Surrogate-model predictions

Compound & Space group & Case & Method & Remark & Result \\
\hline
monoclinic HfO2 & - & complex of a F_i interstitial and a Ni atom at an interstitial site & ML-predicted HSE06 & shallow levels aren't counted & E_C − ε(0/-1) 2.18 eV \\
anatase (TiO2) & - & silver substituting for titanium next to a magnesium atom occupying a titanium site & ML-estimated HSE06 & shallow levels aren't counted & energy of the -2/-3 transition below the conduction band bottom 2.2 eV \\
hafnon (HfSiO4) & - & Al_Si-Fe_Si complex & estimated HSE06 & shallow levels aren't counted & energy of the -1/-2 transition below the conduction band bottom 5.05 eV \\
α-Al2O3 & - & P-on-Al substitution in the first coordination shell of S at a site normally held by O & surrogate HSE06 & shallow levels aren't counted & 0/-2 level below the conduction band minimum 2.08 eV \\
diamond cubic Si & Fd-3m & Co_i interstitial paired with a Ni atom at an interstitial site & estimated HSE06 & shallow levels aren't counted & charge transition level (+1/0) below the conduction band minimum 0.12 eV \\